Predictions of a model fitted to DFT (not simulated directly).

ML-HSE06 hybrid DFT gives a Co<sub>Al</sub> center in In<sub>2</sub>AlN<sub>3</sub> [No. 36] (remark: further charges may be stable) an ε(−/0) − E<sub>v</sub> of 1.52 eV.
ML-r2SCAN meta-GGA predicts that BiPO<sub>4</sub> [No. 31] has an effective mass (holes) of 1.52 m_0.
ML-r²SCAN+rVV10 gives 1L-MoTe<sub>2</sub> contacted by MoSi<sub>2</sub>(110) an unrelaxed work of adhesion of 0.92 J/m2.
ML-r2SCAN meta-GGA predicts that BaLaAl<sub>4</sub>Cd<sub>2</sub>Ga<sub>2</sub> [No. 8] has a formation energy per atom of -0.36 eV atom⁻¹.
ML-r2SCAN meta-GGA predicts that MgZnIr<sub>4</sub>Se<sub>4</sub>O<sub>4</sub> [No. 12] has a high-frequency dielectric constant ε<sub>∞</sub> (r2SCAN) of 11.4.
ML-HSE06 hybrid DFT gives a N<sub>S</sub> center in BS [No. 166] (remark: further charges may be stable) an ε(−/0) − E<sub>v</sub> of 0.68 eV.
ML-r2SCAN meta-GGA predicts that the (100) Ta<sub>5</sub>Mn<sub>2</sub>Ru<sub>3</sub>Rh<sub>10</sub> surface [No. 113] has an electron work function of 4.46 eV.
an ML model of the study of a defect (r²SCAN, against HSE06's band edges) gives a Ga<sub>i</sub> center in Np<sub>4</sub>Hg<sub>3</sub>Sb<sub>2</sub>F<sub>36</sub> [No. 148] (remark: further charges may be stable) a defect formation energy at mid-gap under the most favorable growth conditions of 1.03 eV.
ML-r2SCAN meta-GGA gives Na<sub>6</sub>TaTiMnSbO<sub>10</sub> [No. 2] a high-frequency dielectric constant ε<sub>∞</sub> (r2SCAN) of 4.04.
ML-r2SCAN meta-GGA gives Mg<sub>3</sub>Au<sub>3</sub>Al<sub>2</sub> [No. 193] an estimated band gap of 0.00 eV.
ML-r²SCAN with HSE06 band edges gives a Ga<sub>La</sub> center in LaMoB<sub>4</sub> [No. 55] (remark: further charges may be stable) an ε(−/0) − E<sub>v</sub> of 0.38 eV.
ML-r²SCANh predicts that Nd<sub>3</sub>AlO<sub>6</sub> [No. 148] (remark: 4f levels left out) has an estimated band gap of 5.53 eV.
ML-HSE06 hybrid DFT gives the (001) DyP<sub>5</sub> surface [No. 11] (from the bulk band edges) (remark: 4f levels left out) an E<sub>vac</sub> − E<sub>VBM</sub> of 4.88 eV.
ML-r2SCAN meta-GGA predicts that the (11-22) LiBeP surface [No. 194] has an E<sub>vac</sub> − E<sub>VBM</sub> of 4.29 eV.
ML-r²SCAN+rVV10 predicts that amorphous Sr65La35 oxide (remark: a learned potential made the glass) has a formation energy of -3.15 eV atom⁻¹.
ML-r2SCAN meta-GGA gives amorphous Zr<sub>19.2</sub>Y<sub>17</sub>O<sub>63.8</sub> (remark: a learned potential made the glass) a low-frequency dielectric constant of 21.6.
ML-r²SCAN with HSE06 band edges predicts that a Tb<sub>i</sub> center in Sr<sub>3</sub>Tb<sub>2</sub>O<sub>6</sub> [No. 139] (growth conditions giving the lowest defect formation energy) (remark: further charges may be stable) has a formation energy for E<sub>F</sub> in the middle of the band gap of -0.96 eV.
an ML model of a dielectric-dependent hybrid + SOC predicts that a KNbO<sub>3</sub>/PbTiO<sub>3</sub> heterostructure, pseudomorphic on AgNbO<sub>3</sub>(001) (remark: this method failed a lab check) has a hole barrier from KNbO<sub>3</sub> into PbTiO<sub>3</sub> of -1.09 eV.
ML-r2SCAN meta-GGA predicts that NbAlAs [Pnma] has a modulus of rigidity of 75 GPa.
ML-r2SCAN meta-GGA gives La<sub>3</sub>Mg<sub>5</sub>Al<sub>5</sub>Zn<sub>6</sub> [No. 164] a modulus of rigidity of 42.6 GPa.
ML-HSE06 hybrid DFT gives In2ZrTe4 [P-3m1] an estimated band gap of 0.10 eV.
ML-HSE06 on a learned potential's paths predicts that Sm<sub>i</sub> diffusion in Sb3 Sm1 Te6 [R-3m] (ion charge: 3, path: the easiest) has a migration barrier of 1.05 eV.
ML-r²SCAN with HSE06 band edges predicts that PtSn4 on Ge(001) (remark: this method failed a lab check) has a Φ<sub>Bn</sub> of 0.65 eV.
ML-r2SCAN meta-GGA gives RhBi in contact with ZnO(10-10) an interfacial energy per unit area (γ<sub>int</sub>) of 1.10 J/m2.